Machine-learning estimates, not calculations

Q: What does ML-predicted r2SCAN meta-GGA give for Zn migration by the vacancy mechanism in Au [Fm-3m] (fcc, on Au's site, paired with a vacancy of Au)?
A: The migration barrier is 0.48 eV.

Q: What does ML-r2SCAN meta-GGA give for diffusion of silicon-site yttrium via silicon vacancies in 3C-silicon carbide (charge state +3)?
A: The migration barrier is 5.64 eV.

Task: estimate the ML-predicted r2SCAN meta-GGA result for diffusion of gallium-site molybdenum via gallium vacancies in wurtzite gallium(III) nitride (charge state 0).
Answer: migration barrier 2.86 eV

Task: estimate the surrogate HSE06 hybrid DFT result for Ru_i diffusion in wurtzite aluminum nitride (charge state +3).
Answer: migration barrier 2.64 eV

Task: estimate the ML-r2SCAN meta-GGA result for Ru_i diffusion in monoclinic hafnia (charge state +3).
Answer: migration barrier 3.43 eV

Q: What does ML-HSE06 hybrid DFT give for diffusion of carbon-site silicon via carbon vacancies in diamond-cubic carbon (charge state +2)?
A: The migration barrier is 8.87 eV.

Task: estimate the ML-predicted HSE06 hybrid DFT result for Pt_i diffusion in rutile germania (charge state 0).
Answer: migration barrier 0.81 eV

Q: What does ML-estimated HSE06 hybrid DFT give for H_i diffusion in ordered zinc-blende In0.5Ga0.5As (charge state -1)?
A: The migration barrier is 0.81 eV.

Task: estimate the ML-predicted r2SCAN meta-GGA result for Cr migration by the interstitial mechanism in YOF [R-3m] (rhombohedral, charge +1).
Answer: migration barrier 1.99 eV

Task: estimate the ML-r2SCAN meta-GGA result for Na migration by the vacancy mechanism in GaSb [F-43m] (zinc-blende, on Ga's site, paired with a vacancy of Ga, charge -1).
Answer: migration barrier 1.86 eV

Q: What does ML-r2SCAN meta-GGA give for Ca_i diffusion in garnet Y3Al5O12 (charge state +2)?
A: The migration barrier is 0.89 eV.

Task: estimate the ML-estimated HSE06 hybrid DFT result for Br_i diffusion in zinc-blende aluminum arsenide (charge state -1).
Answer: migration barrier 1.14 eV